Surrogate-model predictions (not first-principles results):

NaCa(BF4)(SO4) [I-4m2] by ML-r2SCAN+rVV10 -> formation energy -2.77 eV per atom
CaCd3Ge4S12 [P1] by ML-r2SCAN+rVV10 -> formation energy -0.71 eV per atom
Ca3Sn7BiRh6 [R-3c] by ML-r²SCAN -> formation energy -0.57 eV per atom
RuZn11Zr [No. 12] by ML-r²SCAN -> formation energy -0.17 eV per atom
Ag3Al2Ga3Mg8Zn10 [No. 71] by ML-r²SCAN -> formation energy -0.08 eV per atom
MgNbPd6 [No. 123] by ML-r²SCAN -> formation energy -0.51 eV per atom
B5NdO10Zn [No. 14] by ML-r²SCAN -> formation energy -2.72 eV per atom
La3MgSc3Te8 [No. 166] by ML-r2SCAN+rVV10 -> formation energy -1.52 eV per atom